Estimates, from a fitted model

# ML-estimated band gap [eV]; ML-estimated formation enthalpy [eV/atom]; ML-estimated Debye temperature [K]; ML-estimated shear modulus [GPa]; ML-estimated static dielectric constant
KBa₁₀B₅W₃O₂₇ 3.68, -2.9, 290, 29.9, 15
GdCo₂BiO₆ 1.42, -1.9, 380, 69, 27
CsDy₂CuSe₄ 1.61, -1.7, 210, 25.4, 13
RbZn₂LaCl₂O₃ 5.01, -2.4, 250, 21.0, 10
Yb₂FeTe₀.₁₆S₃.₈₄ 1.58, -1.6, 260, 27.9, 14
ZnSe₀.₉₉S₀.₀₁ (P3m1) 2.70, -0.9, 270, 28.3, 9
Ba2SmAlSe5 2.47, -2.0, 220, 23.6, 15
RbCe₂Se₆ 1.33, -1.6, 190, 18.0, 12